compound & space group & method & formation energy [eV atom⁻¹] \\
\hline
BeBr2 (beryllium bromide) & P4_2/mnm & ML-DFT (r2SCAN) & -1.04 \\
Ba3GaBi2 & Pnma & ML-r2SCAN+rVV10 & -0.96 \\
MgAg2Sn & P4/mmm & ML-DFT (r2SCAN) & -0.07 \\
CaTi2Te5 & P4/mmm & ML-DFT (r2SCAN) & -0.89 \\
Zr9C & P6_322 & ML-DFT (r2SCAN) & -0.17 \\
AlS (aluminum monosulfide) & R-3m & ML-r2SCAN+rVV10 & -0.98 \\
Nb3Ga3Se2S6 & P6_3/m & ML-r2SCAN+D4 & -0.96 \\
Li2Ca2TeCl2O5 & P2_1/c & ML-r2SCAN+rVV10 & -2.33 \\
K5Mo4SbO16 & P-1 & ML-DFT (r2SCAN) & -2.18 \\
K3Os2Ag3 & P2_1/m & ML-DFT (r2SCAN) & 0.19 \\
S2HfSi & Fm-3m & ML-DFT (r2SCAN) & -0.81 \\
Rb2HPO4·2H2O & P2_1/c & ML-DFT (r2SCAN) & -1.70 \\
Cs5NpO5 & C2/m & ML-r2SCAN+rVV10 & -2.10 \\
WPd2Cu & P4/mmm & ML-DFT (r2SCAN) & -0.03 \\
Ti2Rh3Pt3 & Pmmm & ML-DFT (r2SCAN) & -0.86 \\
Mo3CrB4 & Amm2 & ML-DFT (r2SCAN) & -0.48 \\
Li4Co2Si3O10 & C2/c & ML-hybrid DFT (HSE06) & -2.44 \\
CaAlF5 (calcium pentafluoroaluminate) & C2/c & ML-r2SCAN+rVV10 & -3.92 \\
Th2IrC & Cmcm & ML-DFT (r2SCAN) & -0.66 \\
CoTi(PO4)2 & P-1 & ML-r2SCAN+U & -2.49 \\
ordered AcIn1.5Al2.5 & P-4m2 & ML-DFT (r2SCAN) & -0.36 \\
orthorhombic perovskite potassium manganese trifluoride & Pnma & ML-r2SCAN+U & -3.04 \\
Ti10Ge3Sb3 & P-62m & ML-DFT (r2SCAN) & -0.61 \\
Cu2MgSnSe4 (copper magnesium tin selenide) & Pmn2_1 & ML-DFT (r2SCAN) & -0.61 \\